Estimates, from a fitted model

For each compound: ML-estimated atomic volume [Å³]; ML-estimated Debye temperature Θ_D [kelvins]
Cs2MnN12 18.20 213
NaSc2PdF11 14.10 348
Sm4P6H3C3O18 13.25 363
C12H7Cl2N 11.45 254
Sr2NiN2 (I4/mmm, No. 139) 18.41 329
Rh2As 14.65 334
AgGa3As2Se2 23.4 261
RbMnI3 38.9 112